Surrogate-model predictions

estimated r2SCAN+rVV10 predicts that Fm-3m Al (111)/I4/mmm Cs2HgO2 (001) (remark: this method failed a lab check: work of separation) has an ideal work of separation (W_sep) of 0.36 J/m².
estimated r2SCAN+rVV10 predicts that I4/m Ti4O5 (100)/I4/mmm Sr4P2O (110) (remark: this method failed a lab check: work of separation) has an ideal work of separation (W_sep) of 0.94 J/m².
estimated r2SCAN+rVV10 predicts that Pm-3m VIr3 (111)/P63/mmc Ti2AlN (0001) has an ideal work of separation (W_sep) of 5.99 J/m².
estimated r2SCAN+rVV10 predicts that Cmc21 WP2 (010)/Pm-3m LiTl (100) has an ideal work of separation (W_sep) of 1.62 J/m².
estimated r2SCAN+rVV10 gives Fm-3m ZrO2 (110)/P-4m2 CdZnTe2 (100) [zincblende (110)] an ideal work of separation (W_sep) of 0.66 J/m².
estimated r2SCAN+rVV10 predicts that Im-3m W (111)/Fm-3m ScSe (100) has an ideal work of separation (W_sep) of 2.6 J/m².
estimated r2SCAN+rVV10 predicts that I4/mmm WSi2 (001)/Fd-3m YPt2 (110) has an ideal work of separation (W_sep) of 3.82 J/m².
estimated r2SCAN+rVV10 predicts that Fm-3m Ni(111) on R-3m CaCN2(01-12) (remark: this method failed a lab check: work of separation) has an ideal work of separation (W_sep) of 0.95 J/m².
estimated r2SCAN+rVV10 predicts that Pm-3m Ti3InN (100)/Fm-3m NdS (100) has an ideal work of separation (W_sep) of 2.15 J/m².
estimated r2SCAN+rVV10 predicts that Fm-3m Au (110)/P63/mmc Mg (10-10) has an ideal work of separation (W_sep) of 2.76 J/m².
estimated r2SCAN+rVV10 predicts that NiAl (110) deposited on monoclinic tungsten trioxide-type WO3 (001) (remark: this method failed a lab check: a work of adhesion's change between two substrates) has a separation work of 1.16 J/m².
estimated r2SCAN+rVV10 predicts that P63/mmc Re (10-10)/F-43m NiMnSb (100) has an ideal work of separation (W_sep) of 3.88 J/m².
estimated r2SCAN+rVV10 gives R-3c LaCuO3 (10-14)/P63/mmc Ti2GaC (0001) an ideal work of separation (W_sep) of 7.6 J/m².
estimated r2SCAN+rVV10 gives R-3m MoB2(10-14) on I41/amd YSi2(101) an ideal work of separation (W_sep) of 2.7 J/m².
estimated r2SCAN+rVV10 gives Pm-3m YPt3(110) on P3121 BaZnO2(01-12) (remark: this method failed a lab check: work of separation) an ideal work of separation (W_sep) of 2 J/m².
estimated r2SCAN+rVV10 predicts that Cmcm CaSO4 (010)/P4/nmm SrHBr (001) has an ideal work of separation (W_sep) of 0.22 J/m².